Estimated by a model fitted to DFT

ML-estimated hybrid DFT (HSE06) predicts that P migration by the vacancy mechanism in Al2O3 (C2/m) (θ-phase, on O's site, paired with a vacancy of O, charge -1) has a migration barrier of 4.35 eV. estimated hybrid DFT (HSE06) predicts that the lanthanum-fluorine pair (La_Hf–F_O) in m-HfO2 has an E_bind for Fermi energy at mid-gap (isolated defects minus complex) of 0.56 eV. ML-hybrid DFT (HSE06) gives Va_C-mediated Lu_C diffusion in 3C-SiC (triply positive) a migration barrier of 5.55 eV. ML-estimated hybrid DFT (HSE06) gives the manganese-lithium pair (Mn_i–Li_Zr) in monoclinic ZrO2 (P21/c, No. 14) an E_bind for (Li_Zr–Mn_i)³⁺ from Li_Zr⁻ + Mn_i⁴⁺ (isolated defects minus complex) of 2.41 eV. estimated hybrid DFT (HSE06) gives the nitrogen-lithium pair (N_i–Li_i) in cuprite Cu2O (remark: shallow levels aren't counted) a (+/0) level relative to the valence band maximum of 0.33 eV. ML-predicted hybrid DFT (HSE06) gives the lanthanum-hafnium pair (La_B–Hf_B) in h-BN an E_bind for Fermi energy at the conduction band edge (isolated defects minus complex) of 0.9 eV. surrogate hybrid DFT (HSE06) gives the sulfur-calcium pair (S_O–Ca_Sc) in cubic Sc2O3 (Ia-3, No. 206) (remark: shallow levels aren't counted) a (5+/3+) level relative to the valence band maximum of 0.45 eV. ML-hybrid DFT (HSE06) predicts that O on S's site next to Si on Mo's site in 2H-MoS2 (P63/mmc) (remark: shallow levels aren't counted) has a (0/-) level's depth below the conduction band minimum of 1.11 eV. ML-predicted DFT (r2SCAN) gives Cd migration by the vacancy mechanism in C (Fd-3m) (diamond-cubic, on C's site, paired with a vacancy of C, charge -4) a migration barrier of 8.06 eV. ML-estimated hybrid DFT (HSE06) predicts that Y on Ge's site next to Zr on Ge's site in α-quartz GeO2 (P3121) (remark: shallow levels aren't counted) has a (+/0) level relative to the valence band maximum of 1.37 eV. ML-predicted hybrid DFT (HSE06) predicts that the tin-silver pair (Sn_Ga–Ag_Ga) in beta-Ga2O3 (remark: shallow levels aren't counted) has a (0/-) level's depth below the conduction band minimum of 2.62 eV. ML-estimated hybrid DFT (HSE06) gives the zinc-zinc pair (Zn_Ge–Zn_Ge) in Ge an E_bind for (Zn_Ge–Zn_Ge)³⁻ from Zn_Ge²⁻ + Zn_Ge²⁻ + h⁺ (isolated defects minus complex) of -0.75 eV. surrogate hybrid DFT (HSE06) gives the silicon-magnesium pair (Si_Ca–Mg_Ca) in cubic CaF2 an E_bind for neutral pair from neutral constituents (isolated defects minus complex) of 0.39 eV. surrogate hybrid DFT (HSE06) predicts that the cobalt-tungsten pair (Co_i–W_In) in bixbyite In2O3 (Ia-3, No. 206) (remark: shallow levels aren't counted) has a (4+/3+) level relative to the valence band maximum of 2.07 eV. ML-estimated hybrid DFT (HSE06) gives the rhenium-magnesium pair (Re_Al–Mg_Al) in AlN an E_bind for (Mg_Al–Re_Al)²⁻ from Mg_Al⁻ + Re_Al⁻ (isolated defects minus complex) of -0.43 eV. ML-hybrid DFT (HSE06) gives the cobalt-tantalum pair (Co_i–Ta_Be) in alpha-BeO (remark: shallow levels aren't counted) a (-/2-) level relative to the valence band maximum of 8.25 eV.